{"compound": "Cd4Ni3Sn3O12S", "space_group": "P-43n", "system": "at 300 K", "method": "ML-r²SCAN", "wavenumber below which vibrational modes carry 50% of the heat current [cm-1]": 40}
{"compound": "Ti2P2O7", "space_group": "P21/c", "system": "at 300 K", "method": "ML-r2SCAN+U", "wavenumber below which vibrational modes carry 50% of the heat current [cm-1]": 76}
{"compound": "La2FeTaO7", "space_group": "Imma", "system": "at 300 K", "method": "ML-r2SCAN+U", "wavenumber below which vibrational modes carry 50% of the heat current [cm-1]": 64}
{"compound": "BaZnSiW3O13", "space_group": "P-31c", "system": "at 300 K", "method": "ML-r²SCAN", "wavenumber below which vibrational modes carry 50% of the heat current [cm-1]": 48}
{"compound": "Al4Tl2Se6S3", "space_group": "P213", "system": "at 300 K", "method": "ML-r2SCAN+rVV10", "wavenumber below which vibrational modes carry 50% of the heat current [cm-1]": 20}
{"compound": "ZrVO4", "space_group": "Pmn21", "system": "at 300 K", "method": "ML-r2SCAN+U", "wavenumber below which vibrational modes carry 50% of the heat current [cm-1]": 81}
{"compound": "ZnGaAlTe4", "space_group": "I-4", "system": "at 300 K", "method": "ML-r2SCAN+rVV10", "wavenumber below which vibrational modes carry 50% of the heat current [cm-1]": 34}
{"compound": "AgCu2F5", "space_group": "Cmcm", "system": "at 300 K", "method": "ML-r²SCAN", "wavenumber below which vibrational modes carry 50% of the heat current [cm-1]": 49}
{"compound": "BaAu2SnO4", "space_group": "I222", "system": "at 300 K", "method": "ML-r2SCAN+rVV10", "wavenumber below which vibrational modes carry 50% of the heat current [cm-1]": 36}
{"compound": "Y3AgSiSe7", "space_group": "P63", "system": "at 300 K", "method": "ML-r²SCAN", "wavenumber below which vibrational modes carry 50% of the heat current [cm-1]": 34}
{"compound": "ZnMgSe3", "space_group": "Pnma", "system": "at 300 K", "method": "ML-r2SCAN+rVV10", "wavenumber below which vibrational modes carry 50% of the heat current [cm-1]": 39}
{"compound": "CaFeVO5", "space_group": "Amm2", "system": "at 300 K", "method": "ML-r2SCAN+U", "wavenumber below which vibrational modes carry 50% of the heat current [cm-1]": 67}
{"compound": "BaBi3O4SeI", "space_group": "Pmn21", "system": "at 300 K", "method": "ML-r²SCAN", "wavenumber below which vibrational modes carry 50% of the heat current [cm-1]": 40}
{"compound": "BeZrTe3", "space_group": "Cmce", "system": "at 300 K", "method": "ML-r2SCAN+rVV10", "wavenumber below which vibrational modes carry 50% of the heat current [cm-1]": 37}
{"compound": "HgCd4Se5", "space_group": "R3m", "system": "at 300 K", "method": "ML-r2SCAN+rVV10", "wavenumber below which vibrational modes carry 50% of the heat current [cm-1]": 41}
{"compound": "Ti2AlBSb2O12", "space_group": "P-1", "system": "at 300 K", "method": "ML-r²SCAN", "wavenumber below which vibrational modes carry 50% of the heat current [cm-1]": 87}